a-Ge–As–Te–Se (18 at.% Ge, 5 at.% As, 30 at.% Te and 47 at.% Se) by ML-r2SCAN+D3 (remark: a learned potential made the glass) → formation energy -0.05 eV/atom
amorphous Sb94Al6 oxynitride with 19% N by ML-r2SCAN (remark: a learned potential made the glass) → formation energy -1.48 eV/atom
amorphous Si54Y46 oxide by ML-r2SCAN (remark: a learned potential made the glass) → formation energy -3.34 eV/atom
a-As–Sb–S (34 at.% As, 18 at.% Sb and 48 at.% S) by ML-r2SCAN+D3 (remark: a learned potential made the glass) → formation energy -0.07 eV/atom
a-Al-Mg-O-N (cation ratio Al:Mg = 70:30, N/(N+O) = 0.28) by ML-r2SCAN (remark: a learned potential made the glass) → formation energy -2.45 eV/atom
a-Ge–As–Te–Se (6 at.% Ge, 4 at.% As, 17 at.% Te and 73 at.% Se) by ML-r2SCAN+D3 (remark: a learned potential made the glass) → formation energy 0.04 eV/atom
amorphous Te84Ta9Y7 oxynitride with 25% N by ML-r2SCAN (remark: a learned potential made the glass) → formation energy -1.40 eV/atom
a-Si-Y-Ti-O-N (cation ratio Si:Y:Ti = 48:43:9, N/(N+O) = 0.17) by ML-r2SCAN (remark: a learned potential made the glass) → formation energy -2.99 eV/atom
a-As–Se (76 at.% As and 24 at.% Se) by ML-r2SCAN+D3 (remark: a learned potential made the glass) → formation energy 0.06 eV/atom
a-As–Se (29 at.% As and 71 at.% Se) by ML-r2SCAN+D3 (remark: a learned potential made the glass) → formation energy 0.01 eV/atom
a-Si₀.₆₄Al₀.₂₅Sr₀.₁₁Ox by ML-r2SCAN (remark: a learned potential made the glass) → formation energy -3.03 eV/atom
a-As–Te–S–O (14 at.% As, 33 at.% Te, 28 at.% S and 25 at.% O) by ML-r2SCAN+D3 (remark: a learned potential made the glass) → formation energy -0.33 eV/atom
amorphous Si97Ti3 oxynitride with 12% N by ML-r2SCAN (remark: a learned potential made the glass) → formation energy -2.65 eV/atom
a-Si₀.₆₇La₀.₂₁Sc₀.₁₂Ox by ML-r2SCAN (remark: a learned potential made the glass) → formation energy -3.18 eV/atom
amorphous Si82Ta18 oxide by ML-r2SCAN (remark: a learned potential made the glass) → formation energy -2.92 eV/atom
amorphous Sb22As8Se70 by ML-r2SCAN+D3 (remark: a learned potential made the glass) → formation energy -0.06 eV/atom
amorphous Al60Si27Y13 oxynitride with 38% N by ML-r2SCAN (remark: a learned potential made the glass) → formation energy -2.39 eV/atom
a-Si-Al-Sr-O-N (cation ratio Si:Al:Sr = 68:18:14, N/(N+O) = 0.08) by ML-r2SCAN (remark: a learned potential made the glass) → formation energy -2.85 eV/atom
a-Ga–Ge–Si (9 at.% Ga, 39 at.% Ge and 52 at.% Si) by ML-r2SCAN+D3 (remark: a learned potential made the glass) → formation energy -0.38 eV/atom
a-Si–As–Sb–S (17 at.% Si, 6 at.% As, 20 at.% Sb and 57 at.% S) by ML-r2SCAN+D3 (remark: a learned potential made the glass) → formation energy -0.40 eV/atom
a-Ge–Sb–S (14 at.% Ge, 11 at.% Sb and 75 at.% S) by ML-r2SCAN+D3 (remark: a learned potential made the glass) → formation energy -0.14 eV/atom
a-Ga–Ge–As–Sb (37 at.% Ga, 9 at.% Ge, 30 at.% As and 24 at.% Sb) by ML-r2SCAN+D3 (remark: a learned potential made the glass) → formation energy -0.24 eV/atom
a-Si–Te (23 at.% Si and 77 at.% Te) by ML-r2SCAN+D3 (remark: a learned potential made the glass) → formation energy 0.05 eV/atom
a-Ga–Ge–Te–S (13 at.% Ga, 20 at.% Ge, 57 at.% Te and 10 at.% S) by ML-r2SCAN+D3 (remark: a learned potential made the glass) → formation energy -0.11 eV/atom